Estimates from a network trained on simulations for possibly hypothetical materials:

Pb<sub>2</sub>CdS<sub>3</sub> (P-3m1, no. 164) by ML-r²SCAN+rVV10 => hole mass 0.32 m_e
Cs6Ti3NiSe8 (I-4) by ML-HSE06 with spin-orbit coupling where it matters, averaged at 300 K, over all directions => mean hole mass in HSE06 12 mₑ
Ba<sub>4</sub>Sb<sub>2</sub>Te (F222, no. 22) by ML-r²SCAN+rVV10 => predicted band gap 1.2 eV
non-crystalline Hf<sub>0.88</sub>P<sub>0.12</sub>O<sub>1.14</sub>N<sub>0.614</sub> by ML-r2SCAN (remark: a learned potential made the glass) => static dielectric constant 21
In0.0625Ga0.9375As/Cd0.25Mg0.75S on AlP0.875Sb0.125(001) by ML-HSE06+SOC (remark: this method failed a lab check) => electron barrier from the first layer into the second 0.1 eV
interface of Pb<sub>0.5</sub>Ca<sub>0.5</sub>TiO<sub>3</sub> with YIn<sub>0.75</sub>Al<sub>0.25</sub>O<sub>3</sub>, strained to KTaO<sub>3</sub> (001) by an ML model of a dielectric-dependent hybrid+SOC (remark: this method failed a lab check) => hole barrier from the first layer into the second 1.1 eV
In3NbO7 (I-42d), Fe on Nb's site by ML-r²SCAN with HSE06 band edges (remark: further charges may be stable) => transition level above valence band (0/-1) 1.7 eV
Rb<sub>3</sub>(CO<sub>3</sub>)F (R-3c, no. 167), Ba at the Rb position (Ba<sub>Rb</sub>) by ML-DD-RSH-CAM (remark: further charges may be stable) => transition level above valence band (+1/0) 7.8 eV
La12Bi4SbO7 (P21/m), (10-1) surface by ML-r²SCAN+rVV10 => work function 2.7 eV
Cu2MgSiSeS3 (Cm), P on Si's site, in the growth that favours it most by ML-r²SCAN with HSE06 band edges (remark: further charges may be stable) => formation energy with Fermi level in mid gap 2.1 eV
Y<sub>4</sub>La<sub>6</sub>IrPd<sub>39</sub>Al<sub>10</sub>(112) slab (Pmm2, no. 25) by ML-r2SCAN => surface energy 1.5 J/m²
VNbFe<sub>4</sub>Ge<sub>2</sub> (P4/mmm, no. 123) by ML-r2SCAN => formation energy -0.1 eV per atom
C14H12N2O4Pb (P-1) by ML-r2SCAN => electronic permittivity 3.2
PtFe3 (P-6m2), (0001) surface by ML-r2SCAN => surface energy 1.9 J/m²
beryllium oxide (P6<sub>3</sub>mc, no. 186), Li at the Be position (Li<sub>Be</sub>) by ML-HSE06 (remark: further charges may be stable) => transition level above valence band (0/-1) 0.9 eV
HfS4Cl6 (P-1), (22-1) surface by ML-r²SCAN+rVV10 => surface energy 0.2 J/m²